Predictions of a model fitted to DFT (not calculations):

[ML-HSE06] ordered CuGaTe1.5S0.5 (space group C2), Cu-site vanadium (remark: further charges may be stable): charge-state transition level (+/0) referenced to the VBM = 1.23 eV
[ML-r2SCAN with HSE06 band edges] ordered LiAl0.125Ga0.875Zn2Se4 (space group P1), point defect Ga_Zn (remark: further charges may be stable): charge-state transition level (+/0) referenced to the VBM = 2.56 eV
[ML-r2SCAN+rVV10 with HSE06 band edges] Ag3NbS4 (space group P-43m), point defect Ag_Nb (remark: further charges may be stable): charge-state transition level (+/0) referenced to the VBM = 0.23 eV
[ML-r2SCAN with HSE06 band edges] GaAlO3 (space group R32), point defect Cl_O (remark: further charges may be stable): charge-state transition level (+/0) referenced to the VBM = 5.78 eV
[ML-r2SCAN with HSE06 band edges] Ni2O3 (space group P2/m), point defect F_O (remark: further charges may be stable): charge-state transition level (+/0) referenced to the VBM = 1.27 eV
[ML-r2SCAN with HSE06 band edges] ordered Sr0.75Ca0.25O (space group Cmmm), point defect Fe_Ca (remark: further charges may be stable): charge-state transition level (+/0) referenced to the VBM = 2.46 eV
[ML-HSE06] KSr2NbO5 (space group Immm), F on O's site (remark: further charges may be stable): charge-state transition level (+/0) referenced to the VBM = 3.94 eV
[ML-DD-RSH-CAM] LiInSiS4 (space group Imma), point defect Sb_Si (remark: further charges may be stable): charge-state transition level (+/0) referenced to the VBM = 1.75 eV
[ML-HSE06] YZn3N3 (space group P6_3/mmc), point defect H_i (remark: further charges may be stable): charge-state transition level (+/0) referenced to the VBM = 1.85 eV
[ML-HSE06] Mg2VN3 (space group Cmc2_1), point defect H_i (remark: further charges may be stable): charge-state transition level (+/0) referenced to the VBM = 2.20 eV
[ML-r2SCAN with HSE06 band edges] SrSc2GeO6 (space group R3), point defect V_Ge (remark: further charges may be stable): charge-state transition level (+/0) referenced to the VBM = 1.31 eV
[ML-r2SCAN with HSE06 band edges] AgZn3InS5 (space group P1), Ni on Zn's site (remark: further charges may be stable): charge-state transition level (+/0) referenced to the VBM = 0.29 eV